Approximate values from a learned model for materials that may not exist (not first-principles results):

crystal  space group  theory  remark  result
Ca₂AgSbO₆  Pm  ML-GW (G₀W₀@r2SCAN)  -  estimated E_g 2.5 eV
cadmium tin phosphide (110) on RbLuSe₂(101̄4)  -  ML-r2SCAN+rVV10 with HSE06 band edges  -  valence band step from RbLuSe₂ to CdSnP₂ 0.3 eV
amorphous As47H43N10 at 2.288 g/cm³  -  ML-DFT-r2SCAN  a learned potential made the glass  static dielectric constant 13
a-Se₇₄Sb₁₈Ge₆Si₂  -  ML-r2SCAN+rVV10  a learned potential made the glass  modulus of elasticity in tension 16 GPa